compound	symmetry	theory	result
triclinic P30H28Si2	P-1	ML-r²SCAN+rVV10 shifted to the HSE06 gap	reciprocal dispersive power 10.6
Hf2ZrCu2Rh	R3m	ML-r2SCAN	logarithmic volume derivative of the magnetic moment 1.16